Estimated by a model fitted to DFT

Formula; Functional; Remark; Result
Zr3Al3C5(0001) (P63/mmc)/PmPo(100) (Fm-3m) interface; ML-estimated r2SCAN+rVV10; -; work of interfacial separation 1.4 J m-2
iridium monosilicide (010) (Pnma)/molybdenum(110) (Im-3m) interface; ML-estimated r2SCAN+rVV10; -; work of interfacial separation 4.49 J m-2
Cmc21 SrBi2Ta2O9(100) on R-3m SmSI(0001); ML-estimated r2SCAN+rVV10; -; work of interfacial separation 0.27 J m-2
Sr(001) on Mo2N(100) (anti-anatase structure); ML-estimated r2SCAN+rVV10; this method has passed no lab check, and failed one on pairs that react; work of separation (WoS) 1.5 J m-2
scandium dodecaboride (110) (Fm-3m)/zirconium monogermanide (010) (Pnma) interface; ML-estimated r2SCAN+rVV10; -; work of interfacial separation 3.35 J m-2
SrTl(100) (Pm-3m)/diiridium phosphide (110) (Fm-3m) interface; ML-estimated r2SCAN+rVV10; -; work of interfacial separation 2.42 J m-2
P4/nmm ZrSiS(001) on P6422 TaSi2(10-11); ML-estimated r2SCAN+rVV10; -; work of interfacial separation 1.09 J m-2
Fm-3m HfB12(110) on Fd-3m Bi2Ru2O7(110); ML-estimated r2SCAN+rVV10; -; work of interfacial separation 3.41 J m-2
Cmcm VB(010) on P4/nmm ZrSiSe(001); ML-estimated r2SCAN+rVV10; -; work of interfacial separation 2.02 J m-2
Im-3m Cr(110) on Fm-3m TbAs(100); ML-estimated r2SCAN+rVV10; -; work of interfacial separation 2.5 J m-2
V3Sn(100) (Pm-3n)/zinc aluminum selenide (100) (I-4) interface; ML-estimated r2SCAN+rVV10; this method failed a lab check: work of separation; work of interfacial separation 1.64 J m-2
Pt3Ge(101) (I4/mcm)/scandium trialuminide (111) (Pm-3m) interface; ML-estimated r2SCAN+rVV10; -; work of interfacial separation 3.96 J m-2